Compound	Symmetry	Method	Result
Y7Ga16Pb	P6/mmm	ML-r2SCAN	formation energy -0.61 eV/atom
Cs3Pa3Sn2Se10S3	P1	ML-r2SCAN	electronic permittivity by r2SCAN 5.68